All results below come from a machine-learned surrogate that estimates what the named method would give; none is a calculation or measurement. Some random noise has been added.

The predicted relaxed separation work for WSi2(110) (molybdenum disilicide structure) coated with Pb(001), with 2.1e14 atoms/cm² of O at the boundary (remark: this method has passed no lab check, and failed one on pairs that react), using ML-predicted r2SCAN+rVV10, is 1.15 J/m2.
The relaxed work of separation (impurity left on the energetically preferred surface) that ML-predicted r2SCAN assigns to the W(110)/Al2SiO5(001) (andalusite structure) interface with 3.3 atoms/nm² of P (remark: not checked against measurements) is 0.80 J/m².
Within ML-predicted r2SCAN+rVV10, the relaxed separation work for the NiAl(110)/K-ended KMgF3(001) (cubic perovskite structure) stack with N at 0.31 monolayer coverage between the layers (remark: this method failed a lab check: a work of adhesion's change between two substrates) comes to 0.6 J/m².
Density functional theory with ML-predicted r2SCAN+rVV10 puts the relaxed work of separation (cost per unit area of detaching the film, with the impurity on the more favourable face) for the Zn(0001)/MoSi2(110) (molybdenum disilicide structure) junction incorporating 7.1e14 atoms/cm² of N (remark: this method has passed no lab check, and failed one on pairs that react) at about 1.23 J/m2.
The ML-predicted r2SCAN+rVV10 work of adhesion (energy per area to part the interface into relaxed surfaces, leaving the impurity where the energy is lower) for Al(001) bonded to rhenium diboride-type ReB2(10-10) with 6.2e14 Zr atoms per square centimetre in between (remark: this method has passed no lab check, and failed one on pairs that react) is 3.7 J/m².
Based on ML-predicted r2SCAN, the interface segregation energy (lowest-energy interface site minus semiconductor bulk site) for Sn on the Si sublattice at the NbH2/Si(110) interface (remark: an idealized interface) is estimated at -0.3 eV.
In the case of a single C interstitial with a single Mo interstitial as its nearest neighbour in silicon, the defect binding energy (pair and separate parts all uncharged, positive means bound) from ML-predicted HSE06 is 1.6 eV.
The binding energy (drop in energy from two distant neutral defects to one neutral pair) obtained with ML-predicted HSE06 for vanadium at a site normally held by Sr as a nearest neighbour of W at an interstitial site in tetragonal SrTiO3 is 4.44 eV.
The ML-predicted r2SCAN data give the segregation energy per atom (most stable interface position minus a position inside the semiconductor) for an interface between Ga and Si(001) containing S at a site normally held by Si (remark: an idealized interface) as about -2.7 eV.
The table lists the ML-predicted r2SCAN minimum segregation energy (interface minus semiconductor interior, at the most favourable site) for an extra Pd atom between lattice sites at an interface site in the HfSi/SiGe(110) stack (remark: an idealized interface) as about -2.4 eV.
Estimated pair binding energy (energy of the isolated neutral defects minus that of the neutral pair) for the nearest-neighbour configuration of F occupying one O site and substitutional Sr on the Hf site in HfSiO4 (ML-predicted HSE06): 6.6 eV.
The ML-predicted r2SCAN segregation energy (minimum dopant energy over interface sites minus its energy within the semiconductor) for an interstitial Co atom located at the Ge(001)/RhGe (MnP type) boundary (remark: an idealized interface) is about -2.2 eV.
The value we adopt for the ML-predicted HSE06 neutral complex binding energy of one C atom adsorbed on the sheet and an adsorbed Li atom in adjacent positions in the monolayer MoS2 lattice is about 1.95 eV.
